Compound & Symmetry & System & Functional & Remark & Result \\
\hline
P₂Te₂Se & R3̄m & - & ML-HSE06 & - & predicted band gap 0.63 eV \\
(111̄)-oriented Cs₆Na₃Sc₃Ga₂F₂₄ surface & C2/m & from the bulk band edges & ML-HSE06 & - & ionization potential 8.75 eV \\
Ta(110) on VC(001) (rock salt structure) & - & - & ML-r2SCAN+rVV10 & this method failed a lab check & work of separation 4.21 J/m² \\
I4₁md TaAs (103) on Pmc2₁ ScAlN₂ (010) [wurtzite (10-10)], lattice match 4 & - & - & ML-r2SCAN+rVV10 with HSE06 band edges & this method failed a lab check & electron barrier 2.06 eV \\
film of crystalline YMnN₂ on amorphous HfO₂ & - & - & ML-r2SCAN & a learned potential made the glass; this method failed a lab check & effective work function 3.79 eV \\
NaSc2SnO2 & P-3m1 & - & ML-r2SCANh & - & formation energy -2.32 eV per atom \\
non-crystalline Mg₀.₈₉Ta₀.₁₁Ox & - & - & ML-r2SCAN & a learned potential made the glass & static dielectric constant 11.9 \\
β-(Al₀.₆₂₅Ga₀.₃₇₅)₂O₃/β-(Al₀.₃₇₅Ga₀.₆₂₅)₂O₃ on β-Al₀.₇₅In₀.₅Ga₀.₇₅O₃(010) & - & - & an ML model of a dielectric-dependent hybrid + SOC & this method failed a lab check & electron barrier from the first layer into the second -0.49 eV \\
P6₃/mmc Zr (0001) on an I4₁/amd Sn (110) substrate & - & - & ML-r2SCAN+rVV10 & this method failed a lab check & work of separation 2.82 J/m² \\
(001)-oriented CoGe₄PdPt₈ surface & I4/mmm & - & ML-r2SCAN & - & adsorption energy of O by r2SCAN 1.40 eV \\
Hf₄Mo₄Re₃Al & P3m1 & - & ML-r2SCAN & - & shear modulus 81 GPa \\
As₂Se₃ & P2₁/c & N substituting for Se & ML-r2SCAN+rVV10 with HSE06 band edges & further charges may be stable & transition level above valence band (0/-1) 0.51 eV \\
β-(Al₀.₁₂₅Ga₀.₈₇₅)₂O₃/β-Al₀.₅In₀.₅GaO₃ on β-Al₀.₂₅In₀.₂₅Ga₁.₅O₃(010) & - & - & an ML model of a dielectric-dependent hybrid + SOC & this method failed a lab check & electron barrier from the first layer into the second -0.29 eV \\
Be₂Ga₂TeMo₂Se₇ & P3̄m1 & - & ML-r2SCAN+rVV10 & - & predicted band gap 0.79 eV \\
largely disordered LuPt on amorphous HfO2 & - & - & ML-r2SCAN & a learned potential made the glass; this method failed a lab check & effective work function 3.52 eV \\
CoSbO4 & I-4m2 & - & ML-r2SCAN+U & - & hole mass 3.4 m_e \\
(010)-oriented Cu₂RuO₅ surface & P1 & - & ML-r2SCAN & - & surface energy 0.44 J/m² \\
TaPt on amorphous HfSiO4 & - & - & ML-r2SCAN & a learned potential made the glass & unrelaxed work of separation 1.63 J/m² \\
Ca₅Ge₃ contact on Si (100), with Ca segregation & - & - & ML-r2SCAN with HSE06 band edges & this method failed a lab check & electron barrier 0.39 eV \\
amorphous P₂Ti₂O₉/GaN gate stack & - & - & ML-r2SCAN with hybrid band edges & a learned potential made the glass; this method failed a lab check & electron barrier 1.51 eV \\
NdMn₂Al₂Si₃ & I4/mmm & - & ML-r2SCAN & - & bulk modulus 103 GPa \\
Ni₃TeI₇ bilayer & - & - & ML-r2SCAN+rVV10 & this method failed a lab check & work of separation 0.262 J/m² \\
LiZn₄Sb₃O₁₂ & P1̄ & - & ML-r2SCAN & - & shear modulus 68 GPa \\
Y₂IrPt₃Al₄ & P4̄m2 & - & ML-r2SCAN & - & shear modulus 38.8 GPa \\
non-crystalline Se₀.₇₃As₀.₁₈Ge₀.₀₆In₀.₀₃ & - & - & ML-r2SCAN+rVV10 & a learned potential made the glass & density 4.39 g/cm³ \\
CoInCrO₄ & Imma & - & ML-HSE06 & - & predicted band gap 3.21 eV \\
amorphous Si44Hf56 & - & - & ML-r2SCAN+rVV10 & a learned potential made the glass & formation energy -0.54 eV/atom \\
(010)-oriented Sr₃Rh surface & Pnma & - & ML-r2SCAN & - & work function 2.48 eV \\
SrBi2Ta2O9 & Cmc21 & (100) surface & an ML model of the study of adsorption in HSE06 (starting from r2SCAN's structures) & - & adsorption energy of H by HSE06 0.06 eV \\
Ag₁₅ZnO₁₆ & Cm & - & ML-HSE06+D3 & - & predicted band gap 0.07 eV \\
(100)-oriented Rh₁₅PtCd₄ surface & P4/mmm & - & ML-r2SCAN & - & surface energy 1.90 J/m² \\
Mn₁₅Ti₁₆SnO₄₈ & Cm & - & ML-HSE06 & - & formation energy -2.70 eV per atom \\